Surrogate-model predictions

- germanium, Zn_Ge substitutional defect adjacent to one Li atom in an interstitial position: ML-HSE06 binding energy (positive if they attract) (Fermi level at the valence band's top) 0.71 eV
- beta-Ga2O3 (space group C2/m), nearest-neighbor pair of a sodium interstitial and substitutional zinc on the gallium sublattice: estimated HSE06 (remark: shallow levels aren't counted) thermodynamic charge transition level (+1/0) from the valence band 0.54 eV
- hexagonal GaN, Zr substituting for Ga with substitutional Sb on the Ga site as its nearest neighbour: ML-HSE06 binding energy (positive if they attract) (between neutral defects) -0.21 eV
- θ-Al2O3, Sc on Al's site next to a vacancy of O: surrogate HSE06 neutral binding energy 0.33 eV
- monoclinic HfO2, Nb occupying one Hf site next to a single Se atom replacing O: surrogate HSE06 binding energy (positive if they attract) (Fermi level at the host's own trapped hole's level) -1.72 eV
- cubic BAs (space group F-43m), C occupying one B site paired with the Li_i defect at nearest-neighbour distance: ML-HSE06 energy released by the reaction C_B(+1) + Li_i(+1) → C_B–Li_i(+2) -0.51 eV
- bulk 2H-MoS2, substitutional Na on the Mo sublattice next to a vacant S site: ML-predicted HSE06 E_B (neutral) 1.68 eV
- rhombohedral LaAlO3, F interstitial next to B substituting for La: ML-predicted HSE06 binding energy, neutral complex from neutral partners 1.11 eV
- bixbyite Sc2O3, bromine atom occupying an oxygen site next to lutetium at a scandium site: ML-predicted HSE06 energy gain upon Br_O(+2) + Lu_Sc(0) → Br_O–Lu_Sc(+2) 0.05 eV
- 4H-SiC, single H interstitial directly beside the Bi-on-Si substitution: ML-estimated HSE06 energy released by the reaction Bi_Si(+1) + H_i(+1) → Bi_Si–H_i(+2) -0.29 eV
- baddeleyite (ZrO2), nearest-neighbour pair of substitutional La on the Zr site and interstitial C: estimated HSE06 neutral-state association energy 2.98 eV
- bixbyite In2O3, I at an O site next to a Fe_i interstitial: ML-predicted HSE06 binding energy associated with I_O(+1) + Fe_i(+1) → I_O–Fe_i(+2) -0.34 eV